ML-r2SCAN+rVV10 gives Al2Ga4Se10S5 (P-6m2) a vibrational free energy F_vib at T = 298 K of -18 meV atom⁻¹.
ML-DFT (r2SCAN) predicts that Ba2MgAsP (Cmc21) has a vibrational free energy F_vib at T = 298 K of -37 meV atom⁻¹.
ML-DFT (r2SCAN) predicts that YNbO4 (No. 13) has a vibrational free energy F_vib at T = 298 K of 44 meV atom⁻¹.
ML-DFT (r2SCAN) predicts that CaMoN2 (No. 186) has a vibrational free energy F_vib at T = 298 K of 56 meV atom⁻¹.
ML-r2SCAN+rVV10 gives TlAgSeS (No. 2) a vibrational free energy F_vib at T = 298 K of -67 meV atom⁻¹.
ML-r2SCAN+rVV10 predicts that Ba2Se (No. 139) has a vibrational free energy F_vib at T = 298 K of -81 meV atom⁻¹.
ML-r2SCAN+rVV10 predicts that Mg(BF4)2 (C2/m) has a vibrational free energy F_vib at T = 298 K of 58 meV atom⁻¹.
ML-r2SCAN+U+rVV10 gives CsSrFe3O6 (No. 4) a vibrational free energy F_vib at T = 298 K of 18 meV atom⁻¹.
ML-DFT (r2SCAN) gives TiIr3 (Pm-3m) a vibrational free energy F_vib at T = 298 K of -21 meV atom⁻¹.
ML-DFT (r2SCAN) gives PrSc3S6 (No. 162) a vibrational free energy F_vib at T = 298 K of -2 meV atom⁻¹.
ML-DFT (r2SCAN) gives AlB12N2 (Cm) a vibrational free energy F_vib at T = 298 K of 124 meV atom⁻¹.
ML-DFT (r2SCAN) gives YAu4P4 (P63/mmc) a vibrational free energy F_vib at T = 298 K of -35 meV atom⁻¹.
ML-DFT (r2SCAN) predicts that CaYAgTeS2 (No. 15) has a vibrational free energy F_vib at T = 298 K of -35 meV atom⁻¹.
ML-r2SCAN+rVV10 gives Si2SbO3 (No. 11) a vibrational free energy F_vib at T = 298 K of 53 meV atom⁻¹.
ML-r2SCAN+rVV10 gives Sr6TeSe2O3 (No. 1) a vibrational free energy F_vib at T = 298 K of -26 meV atom⁻¹.
ML-r2SCAN+rVV10 predicts that CuS3 (Im-3m) has a vibrational free energy F_vib at T = 298 K of -5 meV atom⁻¹.